Estimates for ideal, clean interfaces

formula; method; remark; work of separation [J m⁻²]
Pt5Se4 (001)/CaF2 (110); ML-predicted r2SCAN+rVV10; this method failed a lab check: work of separation; 0.41
Im-3m Nb(110) on Pnma PbBr2(001); ML-predicted r2SCAN+rVV10; this method failed a lab check: work of separation; 1.62
CoGe (001)/RuS2 (100); ML-predicted r2SCAN+rVV10; this method failed a lab check: work of separation; 2.2
HoN (100)/ZnSe (100); ML-predicted r2SCAN+rVV10; -; 1.04
Pd (001) in contact with YF3 (001); ML-predicted r2SCAN+rVV10; this method failed a lab check: a work of adhesion's change between two substrates; 0.76
Co2MnSi (111)/BaF2 (110); ML-predicted r2SCAN+rVV10; this method failed a lab check: work of separation; 0.71
NbAs (001)/Nb3Au (110); ML-predicted r2SCAN+rVV10; -; 4.54
Fm-3m Al(110) on Pm-3m Ni3Ge(110); ML-predicted r2SCAN+rVV10; -; 4.5
Bi2SiO5 (100)/SrSb2O6 (10-12); ML-predicted r2SCAN+rVV10; -; 1.81
P63/mcm Hf5Ge3(0001) on F-43m CdS(111)B; ML-predicted r2SCAN+rVV10; this method failed a lab check: work of separation; 2.68
ZrAl3 (001)/ZrSe3 (001); ML-predicted r2SCAN+rVV10; this method failed a lab check: work of separation; 1.17
Cr3C (001)/monoclinic BiVO4 (110); ML-predicted r2SCAN+rVV10; this method failed a lab check: work of separation; 2.06
YB12 (111)/ScB2 (0001); ML-predicted r2SCAN+rVV10; -; 7.32
Hf5Te4 (100)/Nb3Pt (110); ML-predicted r2SCAN+rVV10; -; 2.42
Im-3m K(110) on F-43m SiC(110); ML-predicted r2SCAN+rVV10; this method failed a lab check: work of separation; 1.05
Co2MnGe (110)/Ag2F (01-11); ML-predicted r2SCAN+rVV10; -; 2.1